Estimated by a model fitted to DFT

When Ta on Al's site next to interstitial Cu in corundum (Al2O3) is calculated with ML-estimated HSE06 (remark: shallow levels aren't counted), the 0/-1 charge-state transition energy above the VBM is 6.75 eV.

We ran ML-HSE06 on B on Hf's site next to interstitial Li in monoclinic HfO2 (remark: shallow levels aren't counted) and found that its E(0/-1) − E_VBM is 4.83 eV.

When the C_Se-F_i pair in 2H-WSe2 is calculated with ML-predicted HSE06 (remark: shallow levels aren't counted), the -1/-2 thermodynamic level (from VBM) is 1.11 eV.

We ran ML-predicted HSE06 on Mo replacing an In atom paired with Mo at an In site in bixbyite In2O3 (remark: shallow levels aren't counted) and found that its transition level above valence band (+5/+4) is 0.84 eV.

When the C monovacancy paired with interstitial Mn at nearest-neighbour distance in 4H-SiC is calculated with estimated HSE06 (remark: shallow levels aren't counted), the transition level above valence band (+1/0) is 1.82 eV.

When the Ba_Ga-Be_Ga complex in zinc-blende GaAs in F-43m is calculated with ML-estimated HSE06 (remark: shallow levels aren't counted), the transition level above valence band (0/-1) is 0.45 eV.

We ran estimated HSE06 on the Mg_Si-Nb_Si pair in alpha-quartz SiO2 (remark: shallow levels aren't counted) and found that its ε(0/-1) referenced to the valence band edge is 2.35 eV.

We ran estimated HSE06 on Cl on the Si site beside a B atom occupying a Si site in diamond cubic Si in Fd-3m (remark: shallow levels aren't counted) and found that its transition level above valence band (+1/0) is 0.9 eV.

When S at a P site beside Br replacing a P atom in cubic GaP is calculated with estimated HSE06 (remark: shallow levels aren't counted), the +2/+1 thermodynamic level (from VBM) is 1.19 eV.

We ran ML-predicted HSE06 on C in place of one Al atom next to a Li atom occupying an Al site in wurtzite AlN in P63mc (remark: shallow levels aren't counted) and found that its +1/0 thermodynamic level (from VBM) is 0.91 eV.

When the first-neighbour pair formed by Mn substituting for Mo and an interstitial Cr atom in molybdenite (MoS2) in P63/mmc is calculated with estimated HSE06 (remark: shallow levels aren't counted), the transition level above valence band (+1/0) is 1.14 eV.

When a complex of substitutional arsenic on the oxygen sublattice and titanium replacing a germanium atom in quartz-type GeO2 is calculated with ML-estimated HSE06 (remark: shallow levels aren't counted), the ε(+4/+3) − E_V is 0.55 eV.

We ran ML-HSE06 on K replacing a Zr atom paired with a H interstitial in monoclinic ZrO2 (remark: shallow levels aren't counted) and found that its thermodynamic charge transition level (-2/-4) from the valence band is 4.56 eV.

We ran ML-HSE06 on a complex of the F-on-N substitution and the Sn-on-Ga substitution at nearest-neighbour separation in hexagonal GaN (remark: shallow levels aren't counted) and found that its transition level for +3/+1 relative to the VBM is 1.44 eV.

We ran ML-estimated HSE06 on Sn on Ti's site next to W on Ti's site in rutile TiO2 in P42/mnm (remark: shallow levels aren't counted) and found that its location of ε(+1/0) above the valence band edge is 3.11 eV.

We ran ML-estimated HSE06 on the 1NN complex of the Zn_B substitutional defect with one Ni atom in an interstitial position in h-BN in P63/mmc (remark: shallow levels aren't counted) and found that its 0/-1 charge-state transition energy above the VBM is 3.66 eV.